Estimated by a model fitted to DFT

Rh(100) [Fm3̄m] on NbRu(101) [P4/mmm] | estimated r²SCAN+rVV10 | interface separation energy: 5.47 J/m²
V(110) on V2C(111) (ζ-Fe2N structure) | estimated r²SCAN+rVV10 (remark: this method has passed no lab check, and failed one on pairs that react) | work of interfacial separation per unit area: 4.82 J/m²
CoPt(001) [P4/mmm] on RbN₃(001) [I4/mcm] | estimated r²SCAN+rVV10 (remark: this method failed a lab check: work of separation) | interface separation energy: 1.87 J/m²
MoO₂(101) [P4₂/mnm] on Pd₄S(100) [P4̄2₁c] | estimated r²SCAN+rVV10 | interface separation energy: 2.35 J/m²
Pnma Cr3C2(001) on P-3m1 Er2O2Se(0001) | estimated r²SCAN+rVV10 (remark: this method failed a lab check: work of separation) | interface separation energy: 2.05 J/m²
WN(101̄2) [P6̄m2] on LaSb(100) [Fm3̄m] | estimated r²SCAN+rVV10 | interface separation energy: 2.32 J/m²
ZrTe(101̄0) [P6̄m2] on Nb₂B₃(111) [Cmcm] | estimated r²SCAN+rVV10 | interface separation energy: 1.08 J/m²
YPt₃(110) [Pm3̄m] on Ta(100) [Im3̄m] | estimated r²SCAN+rVV10 | interface separation energy: 5.51 J/m²
Ge(100) [Fd3̄m] on ZnCr₂O₄(110) [Fd3̄m] | estimated r²SCAN+rVV10 | interface separation energy: 1.5 J/m²
Y₄C₅(100) [Pbam] on Ni(111) [Fm3̄m] | estimated r²SCAN+rVV10 | interface separation energy: 2.31 J/m²
TiTe₂(0001) [P3̄m1] on Fe₂O₃(0001) [R3̄c] | estimated r²SCAN+rVV10 (remark: this method failed a lab check: work of separation) | interface separation energy: 0.49 J/m²
NbRu(110) [P4/mmm] on RuAl(110) [Pm3̄m] | estimated r²SCAN+rVV10 | interface separation energy: 5.42 J/m²